{"compound": "Mg4CoNi2N5", "space_group": "P-1", "system": "(001) surface", "method": "ML-r2SCAN+rVV10", "ionization potential [eV]": 3.85}